Surrogate-model predictions

formula; symmetry; system; functional; remark; result
α-quartz germanium(IV) oxide; P3121; defect pair of an interstitial H atom and an interstitial Fe atom; ML-estimated HSE; shallow levels aren't counted; (2+/+) double donor level above the valence band 2.54 eV
theta-aluminum(III) oxide; -; defect pair of an interstitial Cl atom and Ba incorporated on the Al sublattice; ML-predicted HSE; shallow levels aren't counted; (-/2-) double acceptor level above the valence band 4.51 eV
indium gallium zinc oxide (InGaZnO4); P2/m; defect pair of Re incorporated on the In sublattice and Hf incorporated on the In sublattice, an ordered alloy; estimated HSE; shallow levels aren't counted; (3+/2+) triple donor level above the valence band 1.93 eV
4H-SiC; P63mc; Mo on Si's site next to Si on C's site; ML-HSE; shallow levels aren't counted; (2+/+) double donor level above the valence band 0.91 eV
cuprite (red copper oxide); -; defect pair of an interstitial F atom and Y incorporated on the Cu sublattice; ML-HSE; shallow levels aren't counted; (+/-) transition level above the valence band 1.77 eV
ordered Hf0.5Zr0.5O2; Pc; defect pair of Y incorporated on the Hf sublattice and Be incorporated on the Hf sublattice, an ordered alloy; ML-predicted HSE; shallow levels aren't counted; (+/0) donor level above the valence band 0.79 eV
cubic yttrium sesquioxide; Ia-3; defect pair of Ga incorporated on the O sublattice and Al incorporated on the Y sublattice; surrogate HSE; shallow levels aren't counted; (5+/3+) transition level above the valence band 1.77 eV
monoclinic hafnium(IV) oxide; P21/c; defect pair of an interstitial H atom and Mo incorporated on the Hf sublattice; surrogate HSE; shallow levels aren't counted; (+/0) donor level above the valence band 3.89 eV
zircon-type hafnium(IV) silicate; -; defect pair of Lu incorporated on the Si sublattice and Al incorporated on the Si sublattice; ML-predicted HSE; shallow levels aren't counted; (2+/+) double donor level above the valence band 0.12 eV
wurtzite ZnO; P63mc; K on Zn's site next to a vacancy of O; estimated HSE; shallow levels aren't counted; (+/-) transition level above the valence band 2.28 eV
β-trisilicon tetranitride; P63/m; defect pair of an interstitial Cr atom and Zr incorporated on the Si sublattice; surrogate HSE; shallow levels aren't counted; (2+/+) double donor level above the valence band 1.37 eV
2H-MoS2; P63/mmc; Cl on S's site next to interstitial Ni; ML-estimated HSE; shallow levels aren't counted; (2+/+) double donor level above the valence band 0.2 eV